tetragonal Sr4Hf3RuO12 in P4/m by ML-DFT (r2SCAN) → volume 13 Å³/atom
triclinic Na2AgCu3O6 in P-1 by ML-DFT (r2SCAN) → magnon bandwidth 37 meV
trigonal Rb6Na3Mn2Ag3Br16 in P-3m1 by ML-r²SCAN+U+rVV10 → distance to the next conduction band of its spin 0.6 eV
tetragonal Ca2IrGa4Sn2 in I4/mmm by ML-DFT (r2SCAN) → interband ε2 (0.75 eV) 35